Q: What does ML-r²SCAN give for NaInSe2 (R-3m)?
A: The total (electronic + ionic) dielectric constant is 16.0.

Q: What does ML-r²SCAN give for HfTaCu (P4/nmm)?
A: The bulk resistivity at room temperature is 23.4 uOhm cm.

Q: What does ML-r2SCAN+rVV10 with HSE06 band edges give for a silicon-on-phosphorus antisite defect in GaSi₆P (R3m) (optimal growth conditions for forming the defect) (remark: further charges may be stable)?
A: The formation energy for EF in the middle of the band gap is 0.34 eV.

Task: estimate the ML-r2SCAN+U result for K₃Fe₃As₄P₂O₂₁ (P2₁) (remark: without LO-TO splitting).
Answer: maximum zone-center phonon frequency (no LO-TO splitting) 1136 cm-1